Every entry in this file is a machine-learned estimate of what the listed functional would return, not a calculated or measured result. Some random noise has been added.

The binding energy of the complex for neutral defects (positive means attraction) for a Sc interstitial next to Ca at the Mo position in 2H-molybdenum(IV) sulfide (P6₃/mmc), according to ML-HSE06, is 1.72 eV.
As for the Te_O–Bi_O complex in monoclinic HfO₂, the E_b (energy cost of separating the pair) for neutral defects with ML-HSE06 comes out at about 1.2 eV.
For a pair made of substitutional Cl on the N site and a native N interstitial in hexagonal BN, we find the ML-HSE06 Eb for neutral pair from neutral constituents (positive means attraction) to be 8.5 eV.
In the case of a chromium–copper defect pair (Cr_i–Cu_i) in CuAu-type In0.5Ga0.5As (an ordered alloy), the pairing energy (positive = bound) for neutral pair from neutral constituents from ML-HSE06 is about 0.5 eV.
ML-HSE06 binding energy of the complex (energy cost of separating the pair) for neutral defects for C on P's site next to interstitial Pt in zinc-blende GaP (F-43m): 1.96 eV.
The value we adopt for the ML-HSE06 binding energy (positive if they attract) (between neutral defects) of indium-site palladium complexed with interstitial oxygen in cubic indium sesquioxide is about -0.4 eV.
This section concerns MoS2 monolayer with one Zr atom in place of a host Mo atom sitting right next to Ca at a site normally held by Mo (remark: all defects neutral), whose pair binding energy in ML-HSE06 is about 0.48 eV.
For interstitial Sc complexed with Sr substituting for Zn in zinc selenide, ML-HSE06 gives the binding energy of the complex (neutral defects, isolated defects minus complex) as 1.1 eV.
